The numbers that follow are not calculations or measurements: all are machine-learned estimates of what the specified method would give. Some random noise has been added.

Evaluating the bulk-to-interface transfer energy (dopant energy at the best interface site minus that in the semiconductor) for one W atom in an interstitial position sitting between the La$_{0.8}$Si$_{0.2}$O$_{1.6}$ film and the Si (100) surface (remark: an idealized interface; a learned potential made the glass) with ML-predicted r2SCAN gives about -0.95 eV.
Next is an interstitial Pt atom placed at the PdGa$_{5}$ (relaxed from COD 1522867)-on-Si (100) interface (remark: an idealized interface), where ML-predicted r2SCAN puts the segregation energy (dopant energy at the best interface site minus that inside the semiconductor) at -2.7 eV.
ML-predicted r2SCAN | a single Bi atom replacing Si at the Si (111) face beneath a layer of Nb$_{3}$Ga (remark: an idealized interface) | segregation energy (negative when the best interface site is more stable than a site inside the semiconductor) | -1.3 eV
The ML-predicted r2SCAN functional places the interfacial segregation energy for the Te-on-Si substitution at the interface that Si (110) forms with ZrC (rock salt) (remark: an idealized interface) at -1.5 eV.
When Be at a site normally held by Ge at the interface between OsB$_{2}$ and Ge (100) (remark: an idealized interface) is treated with ML-predicted r2SCAN, the interface segregation energy (lowest-energy interface site minus semiconductor bulk site) is -0.9 eV.
Note on C at an interstitial site at the buried interface of TaB$_{2}$-covered SiGe (110) (remark: an idealized interface): segregation energy (best interface site versus semiconductor bulk, negative values favour pile-up) with ML-predicted r2SCAN is -2.6 eV.
Checked the ML-predicted r2SCAN dopant segregation energy for Ga at a site normally held by Si in the interfacial region of Tm (hcp)/SiGe (100) (remark: an idealized interface) and got -0.5 eV.
Property: bulk-to-interface segregation energy; system: S substituting for Ge at the interface that Ge (110) forms with ZrGe (remark: an idealized interface); ML-predicted r2SCAN value: about -3.1 eV.
ML-predicted r2SCAN dopant segregation energy for Al at a site normally held by Ge at the boundary between Ge (110) and a film of ScB$_{12}$ (remark: an idealized interface): -0.4 eV.
Here the interface segregation energy (lowest-energy interface site minus semiconductor bulk site) for one O atom in an interstitial position where Nb meets SiGe (110) (remark: an idealized interface) is given by ML-predicted r2SCAN as about -1.3 eV.
ML-predicted r2SCAN | a single Ta interstitial at the boundary between SiGe (100) and a film of ErSi (remark: an idealized interface) | bulk-to-interface segregation energy | -2.1 eV
For Zn at an interstitial site at the boundary between Si (100) and a film of V$_{3}$Ge (remark: an idealized interface), ML-predicted r2SCAN gives the dopant segregation energy (positive if the dopant prefers the semiconductor interior to every interface site) as about -1.12 eV.
In this work, the dopant segregation energy (best interface site relative to the semiconductor interior, negative if the interface is preferred) for Co at an interstitial site at the Si (111) face beneath a layer of Fe$_{3}$Si (remark: an idealized interface) at the ML-predicted r2SCAN level is -3.4 eV.
The ML-predicted r2SCAN value of the bulk-to-interface segregation energy for a single Cu interstitial at the interface that Si (110) forms with Ni$_{3}$Ge (remark: an idealized interface) is about -1.5 eV.
Note that the ML-predicted r2SCAN dopant segregation energy for Ag at an interstitial site placed at the Cr$_{3}$Si (A15)-on-Si (100) interface (remark: an idealized interface) is -1.5 eV.
What does ML-predicted r2SCAN give for the bulk-to-interface segregation energy of interstitial B at the Si (100) face beneath a layer of Y$_{0.6}$B$_{0.4}$O$_{1.5}$ (remark: an idealized interface; a learned potential made the glass)? -0.5 eV.
